A fitted model's guesses for known or invented materials

Calculations on the AlAs0.875Sb0.125/silicon interface on a (001) InP substrate with ML-HSE06 + spin-orbit coupling (remark: this method failed a lab check) yield a CBO (second layer − the first layer) of -0.7 eV.
Calculations on the Al0.5Ga0.5As/Al0.875Ga0.125As0.875P0.125 interface on a (001) GaAs substrate with ML-HSE06 + spin-orbit coupling (remark: this method failed a lab check) yield a CBO (second layer − the first layer) of -0.3 eV.
Calculations on the indium phosphide/In0.125Ga0.875As0.5625Sb0.4375 interface on a (001) InP substrate with ML-HSE06 + spin-orbit coupling (remark: this method failed a lab check) yield a CBO (second layer − the first layer) of 0.0 eV.
With ML-HSE06 + spin-orbit coupling, we obtain for the Mg0.125Cd0.125Zn0.75O/Cd0.1875Zn0.8125O interface on a (0001) GaN substrate (remark: this method failed a lab check) a CBO (second layer − the first layer) of -0.3 eV.